Rough figures, taken from calculations and perturbed at random.

Note on As substituting for Si in plane 3 (site 3, 4 Si neighbors) at the a-Y0.33Si0.67/Si interface, sample 4: segregation energy from the bulk with approximate HSE06 + SOC is about -0.31 eV.
With approximate HSE06, the binding energy (positive if they attract) (between neutral defects) for N replacing O paired with Al replacing Zn in monoclinic ZnGaInO4 (P2/m, alloy in an ordered configuration) is about 1.38 eV.
Q: What is the approximate r²SCAN metastable transition level above valence band (+1/0) for F in an interstitial position paired with C on a lattice site in diamond cubic Si (Fd-3m)? A: 1.1 eV.
Approximate r²SCAN transition level above valence band (-1/-2) for Sc replacing Zr paired with Nb replacing Zr in m-ZrO2: about 4.26 eV.
Next is migration of the Co interstitial in orthorhombic Si2N2O (Cmc21, neutral charge state, unpaired electrons: 1), where approximate r²SCAN puts the upper bound on the migration barrier (within the (1 0 0) plane) at about 1.87 eV.
Approximate r2SCAN+rVV10 with HSE06 band edges puts the valence offset (film less substrate) for a calcium hexafluoroplatinate (01-12)/InGaSb2(100) [zincblende (110)] junction at -4.29 eV.
If you need the free energy of segregation to grain boundaries for Se in the Al matrix (T = 600 K), approximate r²SCAN gives -0.8 eV.
For the Ge/Si(110) interface, the valence band offset (Ge less Si) expected from approximate HSE06 is 0.92 eV.
Approximate r²SCAN | Zn migration by the interstitial mechanism in La2O3 (P-3m1, hexagonal, charge +2) (remark: The lowest form's or the saddle's largest moves, in the smaller cell and then in HSE06, add up to over 0.8 Å, so HSE06's value is less sure) | migration barrier (within the (0 0 1) plane) | 0.21 eV
For reference, the approximate dielectric-dependent hybrid + SOC hole barrier from the first layer into the second for the interface of potassium niobate with Pb0.5Ba0.5SnO3 on PrScO3(001) is about 0.25 eV.
For a missing Al atom paired with F replacing O in rhombohedral perovskite AlLaO3 (remark: the host may rearrange around F_O–v_Al(+2); the host may rearrange around F_O–v_Al(+1)), the transition level above valence band (+2/+1) expected from approximate HSE06 is 0.28 eV.
For Zn replacing Ga paired with B replacing Ga in zinc-blende GaAs, the binding energy (positive if they attract) (between neutral defects) at the approximate HSE06 level of theory is 0.15 eV.
Note that the approximate r²SCAN upper bound on the migration barrier (in all three dimensions) for migration of the Ta interstitial in wurtzite GaN (P63mc, 3+ charge state) (remark: In r2SCAN a form with the displaced host atom further from the guest, or the host further rearranged, lies up to 0.2 eV below the lowest compact form) is 1.72 eV.
Property: transition level above valence band (+1/0); system: Mo replacing In paired with Mg replacing In in cubic In2O3 (remark: at or just beyond a band edge in HSE06); approximate r²SCAN value: about 2.61 eV.
Checked the approximate r²SCAN shift of the band offsets (AlAs less GaAs) for Bi substituting for As at the AlAs/GaAs(001) heterointerface (0.78×10¹⁴ cm⁻²) and got about 0.00 eV.
